# ML estimates (not first-principles results)

compound, symmetry, functional, lowest principal unscreened plasma frequency [eV]
Cu4 La4 Nb3, Immm, ML-DFT-r2SCAN, 2.22
Au2 Hf3 Ir2, C2/m, ML-DFT-r2SCAN, 2.84
Ir9 Nb2 Pd1, P4/mmm, ML-DFT-r2SCAN, 3.87
B1 C3 Ga3 Nb7 Ti3, P-3m1, ML-DFT-r2SCAN, 1.85
Dy1 Fe5 P3, R3m, ML-DFT-r2SCAN, 1.64
Mo3 Nd2 Ti3, R32, ML-DFT-r2SCAN, 2.42
I1 In3 Pt1 Rh1 Zn3, P-6, ML-DFT-r2SCAN, 2.85
Ga1 Nb5, Cmmm, ML-DFT-r2SCAN, 3.88